Estimates, from a fitted model

# ML-estimated band gap [electron volts]; ML-estimated shear modulus μ [GPa]; ML-estimated formation enthalpy per atom [eV/atom]; ML-estimated hardness [GPa]
sodium zinc tin selenide Na4ZnSn2Se6 (C2) 1.95 12.9 -0.91 1.7
Rb3PS4 3.62 6.8 -1.21 0.9
titanium tungsten oxide TiW2O8 3.44 33.2 -2.46 5.2
Na0.64K0.36AsSe2 1.93 10.1 -0.62 0.74
Ca2As2O7 5.12 44.1 -2.37 5.0
iron manganese sulfide Fe0.19Mn0.81S 2.10 22.8 -0.90 2.2
Sn2CN4 2.55 34.5 0.06 5.8
Gd1.99Eu0.01SiTeO4 (Pbcm) 2.73 50 -3.18 6.5